| compound | space group | theory | predicted gap slope with log volume [eV] |
|---|---|---|---|
| Pd3ScF15 | R-3c | ML-DFT-r2SCAN | -1.19 |
| sinoite (Si2ON2) | - | ML-DFT-r2SCAN | -8.37 |
| YAsS4 | P-1 | ML-r2SCAN+rVV10 | 2.15 |
| C6H6BrFeNO3 | P-1 | ML-r2SCAN+rVV10 | 0.10 |